Learned estimates of DFT results for real and hypothetical materials:

In0.375Ga0.625N/Mg0.375Zn0.625O on GaN(0001) by ML-HSE06 + spin-orbit coupling (remark: this method failed a lab check) → conduction band lineup (Mg₀.₃₇₅Zn₀.₆₂₅O measured from In₀.₃₇₅Ga₀.₆₂₅N) 1.10 eV
junction between InₓGa₁₋ₓSb (x = 0.0625) and InAs₁₋ₓPₓ (x = 0.0625) (substrate: Al₀.₉₃₇₅Ga₀.₀₆₂₅Sb(001)) by ML-HSE06 + spin-orbit coupling (remark: this method failed a lab check) → conduction band lineup (InAs₀.₉₃₇₅P₀.₀₆₂₅ measured from In₀.₀₆₂₅Ga₀.₉₃₇₅Sb) -0.75 eV